Estimates from a network trained on simulations for materials that may not exist (not simulated directly).

ML-r²SCAN gives tetragonal CsCuO (I4/mmm) a refractive index of 1.97. ML-r²SCAN gives Mg2P3 (Pnnm) a refractive index of 2.90. ML-HSE predicts that tetragonal SrAl2O4 (I4_1) has a refractive index of 1.635. ML-r²SCAN gives cubic Ba3B2N4 (Pm-3m) a refractive index of 2.05. ML-HSE gives monoclinic Ba2Zr3O8 (C2/m) a refractive index of 1.88. ML-HSE predicts that monoclinic AgTiP2S6 (C2) has a refractive index of 2.49. ML-r2SCAN, of the electrons alone, at long wavelengths predicts that BiAlO3 (Pmc21) has a refractive index of 2.26. ML-HSE gives tetragonal BaSr3Zr6Ag5F41 (I4_1/a) a refractive index of 1.596. ML-HSE06+D3, of the electrons alone, at long wavelengths gives rhombohedral MgBi2O4 (R-3m) a refractive index of 2.18. ML-HSE06, on the structure from r2SCAN+U, of the electrons alone, at long wavelengths predicts that trigonal FeBi3PO8 (P31m) has a refractive index of 2.24. ML-HSE predicts that monoclinic Sr2BiTaO6 (P2_1/c) has a refractive index of 2.16. ML-HSE predicts that triclinic K2W2O7 (P-1) has a refractive index of 1.76.